Calculated results with some random noise added

Formula & Space group & Case & Functional & Remark & Result \\
\hline
quartz (silicon(IV) oxide) & P3₂21 & carbon–carbon complex (C(Si)–C(Si)) & approximate HSE06 & C_Si–C_Si(0) may not be converged; the host may rearrange around C_Si–C_Si(-1) & acceptor ionization energy (-/0) 5.62 eV \\
WS₂ (tungsten(IV) sulfide) & P6₃/mmc & Arᵢ migration, bulk 2H, q = 0 & approximate r2SCAN & r2SCAN's barrier changed by -0.38 eV from the smaller supercell to the larger, so it may not be converged in the cell's size & barrier to migration along the (0 0 1) plane 1.46 eV \\